# A fitted model's guesses for possibly hypothetical materials

When CaNb9Al3InIr15 in I4mm is calculated with ML-DFT-r2SCAN, the reflectance (dip in reflectance) is 50.4 %.
When Ca2Ir2Sn2B in C2/m is calculated with ML-DFT-r2SCAN, the reflectance (dip in reflectance) is 38.9 %.
When Ta2Ni24Ge3Sb5 in R-3m is calculated with ML-DFT-r2SCAN, the reflectance (dip in reflectance) is 46.6 %.
We ran ML-r²SCAN+rVV10 on BaCuZnSi2 in I-4m2 and found that its reflectance (dip in reflectance) is 40.4 %.
We ran ML-DFT-r2SCAN on Ba3Ca11Mg15Pd9 in Immm and found that its reflectance (dip in reflectance) is 47.0 %.
We ran ML-DFT-r2SCAN on HfRh5As in P4/mmm and found that its reflectance (dip in reflectance) is 48.1 %.
We ran ML-DFT-r2SCAN on CaSi12 in Fm-3m and found that its reflectance (dip in reflectance) is 34.3 %.
When BaPd3As in I4mm is calculated with ML-DFT-r2SCAN, the reflectance (dip in reflectance) is 41.0 %.
When Cr3Fe14Ni7Pt12 in I-43m is calculated with ML-DFT-r2SCAN, the reflectance (dip in reflectance) is 58.4 %.
When Rh8Pt in I4/mmm is calculated with ML-DFT-r2SCAN, the reflectance (dip in reflectance) is 74.8 %.
We ran ML-DFT-r2SCAN on Ca15Mg5In4 in Pn-3m and found that its reflectance (dip in reflectance) is 48.7 %.
We ran ML-DFT-r2SCAN on Mn2Nb2AlCrCo3 in Pmmn and found that its reflectance (dip in reflectance) is 54.5 %.
When Pd3Pt2Al in Cmmm is calculated with ML-DFT-r2SCAN, the reflectance (dip in reflectance) is 59.2 %.
When Hf20Sn12SeS3 in P-6m2 is calculated with ML-DFT-r2SCAN, the reflectance (dip in reflectance) is 44.7 %.
We ran ML-r²SCAN+rVV10 on U2IrGe in R3m and found that its reflectance (dip in reflectance) is 48.7 %.
When ordered InSn0.5Ge0.5Au3 in P-3m1 is calculated with ML-r²SCAN+rVV10, the reflectance (dip in reflectance) is 69.2 %.
When HfCu2W in Immm is calculated with ML-DFT-r2SCAN, the reflectance (dip in reflectance) is 49.5 %.
We ran ML-DFT-r2SCAN on Ca2Pd3IrSb4 in P-4m2 and found that its reflectance (dip in reflectance) is 31.6 %.
We ran ML-DFT-r2SCAN on BaLiTlGe2 in F-43m and found that its reflectance (dip in reflectance) is 44.4 %.
When Y2NiBi2 in P6_3/mmc is calculated with ML-DFT-r2SCAN, the reflectance (dip in reflectance) is 39.6 %.
We ran ML-DFT-r2SCAN on Ag2Ga3Sn in Cmcm and found that its reflectance (dip in reflectance) is 76.0 %.
When MnPt6Zr in P4/mmm is calculated with ML-DFT-r2SCAN, the reflectance (dip in reflectance) is 55.1 %.
We ran ML-DFT-r2SCAN on Al2RuRhAs2 in Ibam and found that its reflectance (dip in reflectance) is 37.0 %.
When Sr2NiRu2Pt2 in R3m is calculated with ML-r²SCAN+rVV10, the reflectance (dip in reflectance) is 50.8 %.